ML-r²SCAN gives the lithium–mercury anti-site defect pair in Li$_2$Hg (Cmcm, #63) (charge: 0) a close anti-site pair energy of 0.4 eV.
ML-r²SCAN gives the germanium–palladium anti-site defect pair in Ca$_3$Pd$_4$Ge$_4$ (Immm, #71) (charge: 0) a close anti-site pair energy of 0.7 eV.
ML-r²SCAN gives the holmium–hafnium anti-site defect pair in Ho$_2$Hf$_2$O$_7$ (Cmcm, #63) (charge: 0) a close anti-site pair energy of 1.1 eV.
ML-r²SCAN gives Fe and Pd on each other's sites in HfFe4Pd (F-43m) (charge: 0) a close anti-site pair energy of 0.3 eV.